Estimates for ideal, clean interfaces

crystal	method	remark	result
YGa2(11-20) covered by ThP(100)	ML-r²SCAN+rVV10	-	interface separation energy 1.61 J m⁻²
Bi3Se4(0001) covered by RhTe(10-11)	ML-r²SCAN+rVV10	-	interface separation energy 1.3 J m⁻²
TiTc(100) covered by Y2C(0001)	ML-r²SCAN+rVV10	-	interface separation energy 3.18 J m⁻²
CaBr2(110) covered by Ba2TiSi2O8(110)	ML-r²SCAN+rVV10	-	interface separation energy 0.9 J m⁻²
Cs2PtC2(10-10) covered by Tc(0001)	ML-r²SCAN+rVV10	this method failed a lab check: work of separation	interface separation energy 0.68 J m⁻²
Ga4GeO8(201) covered by Rb2S(111)	ML-r²SCAN+rVV10	-	interface separation energy 0.54 J m⁻²
Fm-3m NdS(100) on Fm-3m Rb2TeCl6(110)	ML-r²SCAN+rVV10	this method failed a lab check: work of separation	interface separation energy 0.95 J m⁻²
Pm-3m NbIr3(110) on Pnma CaSnO3(100)	ML-r²SCAN+rVV10	this method failed a lab check: work of separation	interface separation energy 3.03 J m⁻²
Nb3B4(001) covered by Ti2GaN(0001)	ML-r²SCAN+rVV10	-	interface separation energy 4.34 J m⁻²
NdOCl(001) covered by CrB4(101)	ML-r²SCAN+rVV10	this method failed a lab check: work of separation	interface separation energy 0.62 J m⁻²
OsAs2(010) covered by TiAl(101)	ML-r²SCAN+rVV10	this method failed a lab check: work of separation	interface separation energy 2.88 J m⁻²
Ag(001) on N-ended Ti3AlN(111) (antiperovskite structure)	ML-r²SCAN+rVV10	this method has passed no lab check, and failed one on pairs that react	work of interfacial separation per unit area 1.91 J m⁻²
Dy(10-10) covered by Fe3Al2Si4(021)	ML-r²SCAN+rVV10	-	interface separation energy 3.46 J m⁻²
R-3m NaLuS2(10-14) on Cmc21 Bi2SiO5(100)	ML-r²SCAN+rVV10	-	interface separation energy 1.07 J m⁻²
Ni3Si(110) covered by Ta5B6(010)	ML-r²SCAN+rVV10	-	interface separation energy 5.75 J m⁻²
P63/mmc Nb2AlC(10-10) on Fm-3m PmPo(100)	ML-r²SCAN+rVV10	-	interface separation energy 1.48 J m⁻²
Ag2BaSnSe4(001) covered by MnIr(110)	ML-r²SCAN+rVV10	this method failed a lab check: work of separation	interface separation energy 1.97 J m⁻²
IrO2(110) covered by Y2C(0001)	ML-r²SCAN+rVV10	-	interface separation energy 5.26 J m⁻²
Fm-3m Rh(111) on Fm-3m Rb2O(111)	ML-r²SCAN+rVV10	this method failed a lab check: work of separation	interface separation energy 0.72 J m⁻²
SrSn(111) covered by Ta2Se(001)	ML-r²SCAN+rVV10	-	interface separation energy 0.62 J m⁻²
In2Ge2O7(010) covered by YCu5(10-10)	ML-r²SCAN+rVV10	this method failed a lab check: work of separation	interface separation energy 2.77 J m⁻²
monoclinic Ga2O3(100) covered by V3B2(100)	ML-r²SCAN+rVV10	this method failed a lab check: work of separation	interface separation energy 2.74 J m⁻²
Pm-3m ErMg(110) on Im-3m Cs(110)	ML-r²SCAN+rVV10	-	interface separation energy 0.57 J m⁻²
Rb2PtCl6(110) covered by TaTe4(100)	ML-r²SCAN+rVV10	this method failed a lab check: work of separation	interface separation energy 0.24 J m⁻²